Surrogate-model predictions for possibly hypothetical materials:

Calculations on Ag4B9Se9 (#2) with ML-r²SCAN yield a conduction-band effective mass of 0.43 mₑ.